Machine-learning estimates, not calculations

crystal & space group & case & method & migration barrier [eV] \\
\hline
Ga2O3 & C2/m & Al in interstitial configuration in the +1 charge state, β-phase & surrogate r2SCAN & 1.33 \\